Estimated by a model fitted to DFT

Task: estimate the ML-predicted r2SCAN+rVV10 result for the Ti<sub>5</sub>Si<sub>4</sub>(001)/δ-NbN(100) interface.
Answer: ideal work of separation 2.27 J/m2

Task: estimate the ML-predicted r2SCAN+rVV10 result for RuAl(110) on Mo2N(101) (anti-anatase structure) (remark: this method has passed no lab check, and failed one on pairs that react).
Answer: ideal work of separation 3.98 J/m2

Q: What does ML-predicted r2SCAN+rVV10 give for the VB<sub>2</sub>(10-12)/Ti<sub>3</sub>AlN(100) interface?
A: The ideal work of separation is 4.49 J/m2.

Task: estimate the ML-predicted r2SCAN+rVV10 result for the Be(10-11)/Nd<sub>2</sub>O<sub>2</sub>Te(103) interface (remark: this method failed a lab check: work of separation).
Answer: ideal work of separation 1.28 J/m2

Q: What does ML-predicted r2SCAN+rVV10 give for the PtSb(10-11)/Pd<sub>13</sub>Te<sub>3</sub>(100) interface?
A: The ideal work of separation is 2.59 J/m2.

Task: estimate the ML-predicted r2SCAN+rVV10 result for the Ni<sub>3</sub>S<sub>2</sub>(10-11)/Sb<sub>2</sub>Se<sub>3</sub>(100) interface (remark: this method failed a lab check: work of separation).
Answer: ideal work of separation 0.56 J/m2

Task: estimate the ML-predicted r2SCAN+rVV10 result for the CaTiO<sub>3</sub>(010)/KPrO<sub>2</sub>(10-14) interface.
Answer: ideal work of separation 2.12 J/m2

Task: estimate the ML-predicted r2SCAN+rVV10 result for P4/mmm TiAlN2(001) [rock salt (100)] on C2/m As2Te3(001) (remark: this method failed a lab check: work of separation).
Answer: ideal work of separation 1.47 J/m2

Q: What does ML-predicted r2SCAN+rVV10 give for the Cu(100)/ScNi<sub>2</sub>(100) interface?
A: The ideal work of separation is 3.81 J/m2.

Q: What does ML-predicted r2SCAN+rVV10 give for P63mc PbI2(0001) on P63/mmc YSF(10-10)?
A: The ideal work of separation is 0.16 J/m2.

Q: What does ML-predicted r2SCAN+rVV10 give for the TeO<sub>2</sub>(101)/LaOCl(001) interface?
A: The ideal work of separation is 0.29 J/m2.

Q: What does ML-predicted r2SCAN+rVV10 give for I4/mcm CuAl2(211) on R-3m CdCl2(0001) (remark: this method failed a lab check: work of separation)?
A: The ideal work of separation is 0.27 J/m2.